* amorphous Zn0.7Hf0.3O1.3 on monolayer WS2: ML-r²SCAN with hybrid band edges (remark: a learned potential made the glass; this method failed a lab check) electron barrier 1.0 eV
* amorphous Ge25Ba75: ML-r²SCAN+rVV10 (remark: a learned potential made the glass) density 4.7 g/cm³
* V4GeNb [#123]: ML-r2SCAN meta-GGA estimated band gap 0.0 eV
* crystalline V3HfC4 on top of a-ZrO2: ML-r2SCAN meta-GGA (remark: a learned potential made the glass; this method failed a lab check) effective work function 4.2 eV